ML estimates for real and hypothetical materials (not simulated directly).

Calculations on the Ba0.5Sr0.5ZrO3–PbTiO3 heterointerface grown on NdScO3(001) with an ML model of a dielectric-dependent hybrid + spin-orbit coupling (remark: this method failed a lab check) yield a barrier height for holes going from Ba0.5Sr0.5ZrO3 to PbTiO3 of -1.54 eV.
With ML-DFT (r2SCAN), we obtain for rhombohedral Al6TeO12 (No. 148) (at 300 K) an isotope-pure lattice thermal conductivity (LTC) of 18.1 W m⁻¹ K⁻¹.
With ML-RPBE, we obtain for the (10-11) facet of rhombohedral Sr3Mn2 (No. 148) an E_ads(H) from RPBE of -0.53 eV.
Calculations on LiHf2Ti4C3S6 (C2/m) with ML-DFT (r2SCAN) yield a formation energy from the elements of -1.42 eV atom⁻¹.
Calculations on the InGaAs (In content 81.25%)–Zn0.125Mg0.875S0.0625Te0.9375 heterointerface grown on In0.75Al0.25As(001) with ML-HSE06 + spin-orbit coupling (remark: this method failed a lab check) yield a barrier height for electrons going from In0.8125Ga0.1875As to Zn0.125Mg0.875S0.0625Te0.9375 of 1.58 eV.
With ML-DFT (r2SCAN), we obtain for triclinic Mg3TiPo3AsIr (No. 1) (remark: without LO-TO splitting) a top zone-centre optical mode of 310 cm-1.
With ML-r2SCAN+U, we obtain for orthorhombic CuZnAgO4 (No. 74) a predicted band gap of 0.00 eV.
With ML-r2SCAN+rVV10 with HSE06 band edges, we obtain for cubic KZnF3(100) covered by tetragonal NbP(001) (remark: this method failed a lab check) an n-type Schottky barrier height of 1.56 eV.
With ML-DFT (r2SCAN), we obtain for B/Ir site exchange in orthorhombic ScIr2B2 (No. 70) (charge: 0) an energy required to interchange two atoms on nearby lattice sites of 2.34 eV.
Calculations on trigonal Ta3B2S3 (No. 156) with ML-DFT (r2SCAN) yield a resistivity ρ at 300 K of 37.6 micro-ohm cm.
Calculations on the Si–GaAs heterointerface grown on Ge(110) with ML-HSE06 + spin-orbit coupling (remark: this method failed a lab check) yield a barrier height for holes going from Si to GaAs of -0.06 eV.
With ML-DFT (r2SCAN), we obtain for monoclinic La3Gd3Al10O24 (No. 5) a conduction-band effective mass of 10.4 mₑ.